Estimated by a model fitted to DFT

[ML-estimated HSE06] monoclinic HfO2, C_O-Co_i complex (remark: shallow levels aren't counted): thermodynamic +8/+6 level above the valence band = 1.55 eV